orthorhombic K2BaNi(NO2)6 [#69] / ML-r²SCAN / formation energy: -0.92 eV per atom
amorphous Sc52Ga34Zr14 oxide / ML-r2SCAN+rVV10 (remark: a learned potential made the glass) / formation energy: -3.17 eV/atom
tetragonal Cu2InY2 [#129] / ML-r²SCAN / formation energy: -0.39 eV per atom
tetragonal Co2Pt3Sn3 [#83] / ML-r²SCAN / shear modulus: 38.6 GPa
rhombohedral Zn(NO3)2 [#148] / ML-r²SCAN / static dielectric constant: 6.23
crystalline NbRe on amorphous Al2O3 with 7 O/nm² between them / ML-r²SCAN (remark: a learned potential made the glass; this method failed a lab check) / effective work function: 4.65 eV
AlAs0.875P0.125/GaAs0.9375P0.0625 on AlAs0.125P0.875(001) / ML-HSE06 + SOC (remark: this method failed a lab check) / electron barrier from the first layer into the second: 0.41 eV
orthorhombic NaGdTaNbO7 [#74] / ML-r²SCAN / formation energy: -3.14 eV per atom
glassy zirconium gallium oxide (Ga/(Zr+Ga) = 0.22) / ML-r2SCAN+rVV10 (remark: a learned potential made the glass) / formation energy: -3.34 eV/atom
BaCu4S3(010)/ZnTe(110) heterointerface / ML-r2SCAN+rVV10 with HSE06 band edges / valence offset (film less substrate): 0.80 eV
tetragonal ScVGe [#139] / ML-PBEsol / estimated band gap: 0.00 eV
film of TaPt2 on In2AsP(001) / ML-r2SCAN with HSE06 band edges (remark: this method failed a lab check) / electron barrier: 0.03 eV
monoclinic Ca2MgRhO6 [#12], (111) face / ML-r²SCAN / ionization potential: 6.04 eV
tetragonal AgCd2AlTe4 [#121], Ag–Cd antisite pair, charge: 0 / ML-r2SCAN+rVV10 / energy to exchange two nearby atoms: 0.24 eV
glassy aluminum silicon magnesium oxide (Si/(Al+Si+Mg) = 0.21, Mg/(Al+Si+Mg) = 0.15) / ML-r2SCAN+rVV10 (remark: a learned potential made the glass) / density: 2.94 g/cm³
cubic Y4Ca3 [#220] / ML-r2SCAN, quasi-harmonic to first order / mean linear thermal expansion at 300 K by r2SCAN: 14.2 10⁻⁶/K
InV3O9 [P21/m] / ML-r²SCAN / electronic permittivity: 4.51
tetragonal LaCoGa [#129], (201) face / ML-r²SCAN / adsorption energy of H by r2SCAN: -0.77 eV
tetragonal Ba3Si6As7 [#122], (110) face / ML-RPBE / adsorption energy of H by RPBE: -0.36 eV
tetragonal Ba2Ta3Ge6Pt13 [#107], neutral Pt vacancy, Pt-rich / ML-r²SCAN / formation energy: 0.77 eV
amorphous Ti54Ga33Ca13 oxide / ML-r2SCAN with HSE06's shift (remark: a learned potential made the glass; this method failed a lab check) / estimated Tauc gap: 4.29 eV
InAlN2 [P1], (10-1) surface / ML-r²SCAN / surface energy: 1.85 J/m²
triclinic FeWO4 [#2] / ML-PBEsol+U (remark: without LO-TO splitting) / highest zone-center phonon frequency: 884 cm⁻¹
RbAc(SO4)2 [Ima2] / ML-r²SCAN / mean electron effective mass: 0.52 electron masses
4H-SiC–amorphous Ga0.8Sr0.2O1.4 interface / ML-r2SCAN with hybrid band edges (remark: a learned potential made the glass; this method failed a lab check) / electron barrier: -0.72 eV
film of RhGa on InGaAs2(110) / ML-r²SCAN / interface energy: 0.89 J/m²
rhombohedral GaZr3F15 [#167] / ML-r2SCAN+U and HSE06 / static dielectric constant: 9.4
Pt2B(0001) on a ThCl4(100) substrate / ML-r2SCAN+rVV10 (remark: this method failed a lab check) / work of separation: 0.48 J/m²
ThGe(100) on a LiPb(01-12) substrate / ML-r2SCAN+rVV10 (remark: this method failed a lab check) / work of separation: 1.22 J/m²
BaTe(100)/PbSe(100) heterointerface / ML-r2SCAN+rVV10 with HSE06 band edges / valence offset (film less substrate): -0.62 eV
monolayer PtS2 contacted by 1T-TaS2 / ML-r2SCAN+rVV10 / unrelaxed work of separation: 0.28 J/m²
tetragonal Ba6Sc3AlS2O10 [#123] / ML-r²SCAN / bulk modulus: 91 GPa